Surrogate-model predictions for real and hypothetical materials (not calculations).

## monoclinic C12F14BiI5N2 (P21/c, No. 14)
ML-r²SCAN+rVV10 results
cohesive energy E_c including the spin-orbit interaction: 4.48 eV per atom

## tetragonal FeSc2S4 (I-42m, No. 121)
ML-r²SCAN+rVV10 results
vibrational free energy at 200 K: 24.4 meV per atom

## orthorhombic Zn6Rh5Pd (Cmmm, No. 65)
ML-r2SCAN results
D(E_F): 0.393 per eV per atom

## orthorhombic Sr10Ga9Si4Au7 (Pbcm, No. 57)
ML-r2SCAN results
width of the hyperbolic frequency range: 0.000 eV

## monoclinic Zr4Rh3Pd (Pm, No. 6)
ML-r2SCAN results
33 component of the elastic stiffness tensor in Voigt notation: 202 GPa

## trigonal Zr22CuBi12Pd (P-3m1, No. 164)
ML-r2SCAN results
ε″ (interband, 1.5 eV): 24.3

## trigonal Ta4Os2Pb4O19 (P-3m1, No. 164)
ML-r2SCAN results
estimated bandgap volume deformation potential α_V: 1.09 eV

## rhombohedral ZrZn4AgPO9 (R3m, No. 160)
ML-HSE06 results
estimated minimum direct band gap: 3.49 eV